ML-HSE gives Zr3K2N4Te(001) in P4/nmm (from the bulk band edges) a VBM depth below vacuum of 2.30 eV.
ML-r²SCAN gives Ta2PaSc3N6 in Cm an enthalpy of formation of -1.82 eV atom⁻¹.
ML-r²SCAN with HSE06 band edges gives the Te_O defect in WLa6O12 in R-3 (remark: further charges may be stable) a (+/0) thermodynamic transition level above the valence band edge of 2.34 eV.
ML-r²SCAN+U predicts that Bi3Si2Se9H4 in P2_1/m has an estimated electronic band gap of 1.44 eV.